{"compound": "ML ZrSe2/VN(100) interface", "method": "ML-r2SCAN+rVV10", "work per unit area to rigidly separate the interface [J/m2]": 0.73}
{"compound": "monolayer MoSSe (S side down) on PdTe2", "method": "ML-r2SCAN+rVV10", "work per unit area to rigidly separate the interface [J/m2]": 0.29}
{"compound": "monolayer BiOCl on In(101)", "method": "ML-r2SCAN+rVV10", "work per unit area to rigidly separate the interface [J/m2]": 0.29}
{"compound": "monolayer ZrNCl on CuZn(110)", "method": "ML-r2SCAN+rVV10", "work per unit area to rigidly separate the interface [J/m2]": 0.28}
{"compound": "monolayer Bi2Se3 on Ru(0001)", "method": "ML-r2SCAN+rVV10", "work per unit area to rigidly separate the interface [J/m2]": 2.11}
{"compound": "monolayer α-In2Se3 (octahedral In down) on In(001)", "method": "ML-r2SCAN+rVV10", "work per unit area to rigidly separate the interface [J/m2]": 0.51}
{"compound": "ML antimonene/NbC(100) interface", "method": "ML-r2SCAN+rVV10", "work per unit area to rigidly separate the interface [J/m2]": 0.76}
{"compound": "ML MoSi2N4/Pt3Sn(111) interface", "method": "ML-r2SCAN+rVV10", "work per unit area to rigidly separate the interface [J/m2]": 0.47}
{"compound": "ML SnS/Pd(100) interface", "method": "ML-r2SCAN+rVV10", "work per unit area to rigidly separate the interface [J/m2]": 2.48}
{"compound": "ML ZrS2/ZrC(100) interface", "method": "ML-r2SCAN+rVV10", "work per unit area to rigidly separate the interface [J/m2]": 0.90}
{"compound": "ML GaTe/TaC(100) interface", "method": "ML-r2SCAN+rVV10", "work per unit area to rigidly separate the interface [J/m2]": 0.56}
{"compound": "ML MoS2/ZrTe2 interface", "method": "ML-r2SCAN+rVV10", "work per unit area to rigidly separate the interface [J/m2]": 0.26}
{"compound": "ML PdS2/Ni(111) interface", "method": "ML-r2SCAN+rVV10", "work per unit area to rigidly separate the interface [J/m2]": 2.01}
{"compound": "ML SnS/Ti3C2Cl2 interface", "method": "ML-r2SCAN+rVV10", "work per unit area to rigidly separate the interface [J/m2]": 0.25}
{"compound": "ML MoSi2N4/Ga(010) interface", "method": "ML-r2SCAN+rVV10", "work per unit area to rigidly separate the interface [J/m2]": 0.25}
{"compound": "ML PtSe2/RhTe2 interface", "method": "ML-r2SCAN+rVV10", "work per unit area to rigidly separate the interface [J/m2]": 0.38}